| crystal | space group | case | theory | remark | result |
|---|---|---|---|---|---|
| Sb3ScSe6 | P21/c | - | ML-r2SCAN+rVV10 | - | formation enthalpy -0.69 eV/atom |
| Al2CaGa4Mg2O12 | Cccm | - | ML-HSE06 with spin-orbit coupling where it matters, averaged at 300 K, over all directions | - | HSE06 mean hole effective mass mh* 3.20 m0 |
| Pd5Sn2TeY | Fm-3m | (100) face | ML-r2SCAN+rVV10 | - | vacuum work function 4.48 eV |
| NaInSiO4 | P213 | (110) surface | ML-r2SCAN+rVV10 | - | IP 5.96 eV |
| SnGe7Te8 | R3m | As on Ge's site | ML-DD-RSH-CAM | further charges may be stable | (+1/0) defect level above the top of the valence band 0.35 eV |
| amorphous Ca0.9Ge0.1O1.1 on GaN | - | - | ML-r2SCAN with hybrid band edges | a learned potential made the glass; this method failed a lab check | conduction band offset (barrier for electrons) 1.11 eV |
| LaGaO3/PbTi0.5Ge0.5O3 heterojunction, pseudomorphic on SrTiO3(001) | - | - | an ML model of a dielectric-dependent hybrid + SOC | this method failed a lab check | CBO (PbTi0.5Ge0.5O3 relative to LaGaO3) -1.47 eV |
| melt-quenched amorphous Si:H (49 at.% H, ρ = 1.923 g/cm³) | - | - | ML-r2SCAN+rVV10 | a learned potential made the glass | Young's modulus E 59 GPa |
| MgO5P | Cc | - | ML-r2SCAN+U, with HSE06's ε∞ | - | εs 5.33 |
| trivanadium heptoxide (V3O7) | C2/c | neutral missing oxygen atom (Va_O), O-rich conditions | ML-r²SCAN | - | E_f 2.56 eV |
| Rh2Si on a N-terminated diamond (001) substrate | - | - | ML-r2SCAN with HSE06 band edges | this method failed a lab check | n-type Schottky barrier 3.22 eV |
| Hg2S8Sr | Pbca | neutral missing strontium atom (V_Sr), Sr-rich conditions | ML-r2SCAN+rVV10 | - | E_f 6.89 eV |
| Ca2InO5Sc | Cmc21 | - | ML-r²SCAN | - | electron effective mass m* 0.47 m0 |
| Cu2MoO4 | P-1 | (001) surface, from the bulk band edges | ML-HSE06 | - | IP 6.40 eV |
| Cu3HgO6Sr | P1 | - | ML-r²SCAN | - | estimated energy gap 0.18 eV |
| Ac5O12UY | P-1 | vanadium on the yttrium site, under the most favorable growth conditions for the defect | ML-r2SCAN with HSE06 band edges | further charges may be stable | midgap formation energy 0.25 eV |